Machine-learning estimates, not calculations

body-centered cubic Mo(100) deposited on face-centered cubic Pd(100) by surrogate r2SCAN+rVV10 -> work per unit area to separate the interface into two free surfaces 4.91 J/m²
bct Pa(110) deposited on TaN(11-20) (P-62m) by surrogate r2SCAN+rVV10 -> work per unit area to separate the interface into two free surfaces 4.47 J/m²
cubic Laves phase YNi2(111) deposited on cubic SrO(100) by surrogate r2SCAN+rVV10 (remark: this method failed a lab check: work of separation) -> work per unit area to separate the interface into two free surfaces 1.25 J/m²
Pa-3 PdAs2(100) on Cmcm Hf3AlN(021) by surrogate r2SCAN+rVV10 -> work per unit area to separate the interface into two free surfaces 3.24 J/m²
Cmcm CrB(021) on F-43m GaP(110) by surrogate r2SCAN+rVV10 (remark: this method failed a lab check: work of separation) -> work per unit area to separate the interface into two free surfaces 3.27 J/m²
Pnnm CrB4(001) on Im-3m Li(111) by surrogate r2SCAN+rVV10 -> work per unit area to separate the interface into two free surfaces 2.5 J/m²
K(110)–SrF2(111) interface by surrogate r2SCAN+rVV10 (remark: this method failed a lab check: a work of adhesion's change between two substrates) -> reversible work per unit area to separate the interface into two free surfaces 0.28 J/m²
orthorhombic ZrSi(010) deposited on orthorhombic Ru5Si3(010) by surrogate r2SCAN+rVV10 -> work per unit area to separate the interface into two free surfaces 3.96 J/m²
orthorhombic NiSi(111) deposited on cubic MgPd(100) by surrogate r2SCAN+rVV10 -> work per unit area to separate the interface into two free surfaces 3.34 J/m²
face-centered cubic Pt(100) deposited on Nowotny–Juza LiZnP(110) by surrogate r2SCAN+rVV10 (remark: this method failed a lab check: work of separation) -> work per unit area to separate the interface into two free surfaces 2.95 J/m²
cubic CoSi2(110) deposited on rhombohedral InF3(01-12) by surrogate r2SCAN+rVV10 (remark: this method failed a lab check: work of separation) -> work per unit area to separate the interface into two free surfaces 1.03 J/m²
tetragonal Pt2Si(101) deposited on cubic HoTl(110) by surrogate r2SCAN+rVV10 -> work per unit area to separate the interface into two free surfaces 3.04 J/m²